Estimates, from a fitted model

Columns: ML-estimated θ_D [K]; ML-estimated highest phonon frequency [cm-1]; ML-estimated point of fusion [K]
YP12Au4 = 326, 500, 1209
ZrGeO (space group P4/nmm) = 472, 441, 1906
RuC = 587, 585, 2108
Lu0.9Sc0.1MnSi = 344, 356, 1748
Ca2Cr3As2O2 (space group I4/mmm) = 342, 506, 1730
Ho2C4Rh = 409, 1302, 1942
K(NiTe)2 = 171, 229, 1112
FeCrSrS2 = 308, 370, 1606
Gd3ScPt2Ag = 172, 210, 1498
HB2 = 769, 2647, 899
Si1.5Hf0.5ZrS6 = 304, 584, 1471
MgNiSe6Zn4 = 253, 307, 1382
IrMo6Co6 = 415, 320, 1717
NbYbGe3 (space group P6_3/mmc) = 309, 287, 1579
Mn2RbO6 = 280, 855, 949
Sn3PtCa2 = 237, 209, 1279
CaMn3PtPPd21 = 274, 249, 1523
CuTe0.06Rh2Se3.94 = 197, 267, 1224
Zr2Al0.92Sn0.08C = 506, 571, 2222
Cu6AsSe6 = 225, 254, 944
Ir3Sb2 (space group R-3m) = 225, 224, 1685
Bi2Rh3.5S0.4Se1.6 = 195, 308, 1213
Sn0.06Rh0.94 = 439, 244, 1996
PbPt2Yb = 165, 178, 1644